Estimated by a model fitted to DFT

crystal	symmetry	system	functional	migration barrier [eV]
SiC	F-43m	As migration by the vacancy mechanism, 3C, on C's site, paired with a vacancy of C, charge +3	ML-estimated DFT-r2SCAN	6.31
hexagonal La$_{2}$O$_{3}$	-	migration of the Ta$_\text{La}$–V$_\text{La}$ pair, singly negative	ML-DFT-r2SCAN	2.12